1. Cu3Pd2Ga9 in Immm: ML-r²SCAN light transmittance τv of a 10 nm layer 13 %
2. Ag3IrI7 in Pna21: ML-r2SCAN+rVV10 spin polarization at the Fermi level -32 %
3. LuMnAgSe3 in P3: ML-r²SCAN energy gain of the FM state over the most stable alternative spin configuration -46 meV per magnetic atom
4. holmium trihydride in Fm-3m: ML-r²SCAN θ_Debye 312 K
5. Na2LiCrBr6 in R3: ML-r2SCAN+U+rVV10 valence-band separation Ev1 − Ev2 within the VBM spin channel 0.01 eV
6. Tl5LaCl8 in I-4: ML-r2SCAN+rVV10 hole eff. mass (ab plane) 2.0 m_0
7. SrMg3Mn6V12O40 in Cmcm: ML-r2SCAN+U first-moment Debye temperature 750 K
8. ScHfSi(10-10) surface in P-62m: ML-r²SCAN mean of the two principal surface stresses (tension positive) 1.1 N/m
9. CsCeTe4 in P4/nbm: ML-r2SCAN+rVV10 estimated minimum direct band gap 0.7 eV
10. MgCuV2O7 in P-1: ML-r²SCAN ωLO,max at Γ 1019 cm⁻¹
11. C16H24Br2N2O4 in P-1: ML-r2SCAN+rVV10 shifted to the HSE06 gap refractive index at a wavelength of 589 nm 1.7
12. Sn(BrO3)4 in P4/n: ML-r2SCAN + SOC r2SCAN band gap with spin-orbit coupling 3.5 eV
13. LaPd5CuSn in P4/mmm: ML-r²SCAN transport spin polarization Pt 9 %
14. orthorhombic perovskite KNbO3(010)/cubic BaSnO3(110): ML-r2SCAN+rVV10 closest atomic contact across the interface 2.0 Å
15. Hf3RhCd2 in P4/mmm: ML-r²SCAN imaginary part of the interband dielectric function at 1.5 eV 25
16. Li6SrI8 in Fm-3m: ML-r²SCAN ρ_calc 4.1 g/cm^3
17. LaRuIrB2 in I-4m2: ML-r²SCAN imaginary part of the interband dielectric function at 0.75 eV 22
18. Ag2P7 in C2/m: ML-r²SCAN estimated derivative of the smallest direct gap with respect to ln V 1.1 eV
19. BaNd2Co2O7 in I4/mmm: ML-r²SCAN (remark: 4f moments left out) energy gain of the FM state over the most stable alternative spin configuration -69 meV per magnetic atom
20. Ga2Ni3SnO8 in C2/m: ML-HSE06 maximum atomic magnetic moment μ_max 1.7 μ_B
21. MgNb2Rh3 in P4/mmm: ML-r²SCAN optical reflectivity R at 650 nm 61 %
22. SrYSi2Pd5 in P4/mmm: ML-r²SCAN ρλ along the worst axis 19 ×10⁻¹⁶ Ω m²
23. CuNbSe2 in P21/m: ML-r²SCAN N(EF) 0.26 per eV per atom
24. Tb2Si2O7 in P43212: ML-DD-r2SCANH with spin-orbit coupling (remark: 4f levels left out) minimum direct energy gap less the fundamental gap with the dielectric-dependent hybrid DD-r²SCANH 0.03 eV
25. Cs2Rb2MoWO8 in Pnma: ML-r2SCAN+U estimated minimum direct band gap 4.8 eV
26. NbPt6Zn2 in C2/m: ML-r²SCAN stiffness coefficient c13 173 GPa
27. AgHf(SO4)2 in C2/m: ML-r2SCAN+U shifted to the HSE06 gap η_max of an ideal 0.5 μm thick solar cell (direct transitions only) 0 %
28. K2RbNaCl4 in Cm: ML-r2SCAN shifted to the HSE06 gap νd 49
29. Li3YS3 in R3c: ML-r2SCAN shifted to the HSE06 gap refractive index along the c axis at 589 nm 2.2
30. LiAg2InF6 in R3: ML-r²SCAN electron effective mass in the ab plane 0.5 m_0
31. Nb3CuGe2N in Fd-3m: ML-r²SCAN elastic modulus (E) 238 GPa
32. Zn4SnGe3 in Pmm2: ML-r²SCAN ρ_calc 6.2 g/cm^3